ML estimates for real and hypothetical materials (not calculations):

formula, space group, system, theory, remark, result
SrSc2CN2O5, P21, -, ML-r2SCAN, -, index of refraction (n) 1.88
glassy Si0.7H0.3 (density 2.067 g/cm³), -, -, ML-r²SCAN with HSE06's shift, a learned potential made the glass; this method failed a lab check, index of refraction (n) for 633 nm light 3.62
VSn(PO4)2, #11, -, ML-r²SCAN+U, -, A^U 0.78
LiLaCu2As2, #164, -, ML-r2SCAN, -, absorptive part of the interband relative permittivity at 0.5 eV 1.37
CoBi2, #139, -, ML-r2SCAN, -, average phonon wavenumber 100 cm^-1
SrMgO2, Pmmn, -, ML-r²SCAN with spin–orbit coupling, -, coefficient α of the linear-in-k spin splitting in the conduction band 0.0000 eV Å
Y2IrZnC, #123, -, ML-r2SCAN, -, bulk modulus B 111 GPa
CaLaRh6, #83, -, ML-r2SCAN, -, volume per atom 17.2 Å3/atom
RbCo3Cr2O8(OH)6, R-3m, -, ML-r2SCAN, -, average LO phonon energy 59.3 meV
Ti2H4LiO5N, #14, -, ML-HSE06, -, estimated lowest direct bandgap 4.70 eV
ZnBi2Te4, #82, -, ML-r²SCAN+rVV10 and r²SCAN, -, piezoelectric voltage constant g_33 maximized over crystal orientation 61 mV m/N
ZrTeSe2, #11, at 300 kelvin, ML-r²SCAN+rVV10, -, κ-weighted median phonon relaxation time 19.4 ps
Na2GeS3, P21/c, (11-1) surface, ML-r²SCAN+rVV10, -, estimated surface bandgap E_g 2.83 eV
ZnCd2FeF9, #107, -, ML-r²SCAN+U+rVV10, -, energy of the lowest non-ferromagnetic order relative to the ferromagnetic state -20 meV per magnetic atom
RaPa2S6, #162, -, ML-r²SCAN+rVV10, -, "m*_h,∥c 1.57 m_0"
La4NiF3, #25, -, ML-r2SCAN, -, ρλ product along the best axis 14.8 ×10⁻¹⁶ Ω m²